Estimates, from a fitted model

Yes — the room-temperature ML-estimated lattice constant c of CdH24Ag2I4C6N6 (P63, #173) is 8.8 Angstrom.